Calculated results with some random noise added

Q: What does approximate HSE06 give for a C_O substitution paired with Sr on the Hf site in polar orthorhombic HfO2?
A: The (-3/-4) level measured from the valence band maximum is 4.59 eV.

Q: What does approximate HSE06 give for Ca replacing a Ga atom paired with Cd substituting for Ga in wurtzite GaN?
A: The binding energy (positive if they attract) (Ca_Ga(0) + Cd_Ga(0) → Ca_Ga–Cd_Ga(0)) is 0.3 eV.